Estimated by a model fitted to DFT

Crystal & Space group & Case & Theory & Result \\
\hline
Ge & - & Cl–C complex ($\mathrm{Cl_{i}}$–$\mathrm{C_{Ge}}$) & ML-DFT-HSE06 & E$_b$ for ($\mathrm{C_{Ge}}$-$\mathrm{Cl_{i}}$)$^{0}$ formed from $\mathrm{C_{Ge}}^{0}$ + $\mathrm{Cl_{i}}^{0}$ (isolated defects minus complex) 0.55 eV \\
InGaZnO4 & P2/m & F on O's site next to Si on O's site, an ordered alloy & ML-estimated DFT-HSE06 & E$_b$ for ($\mathrm{F_{O}}$-$\mathrm{Si_{O}}$)$^{6+}$ formed from $\mathrm{F_{O}}^{+}$ + $\mathrm{Si_{O}}^{5+}$ (isolated defects minus complex) -1.34 eV \\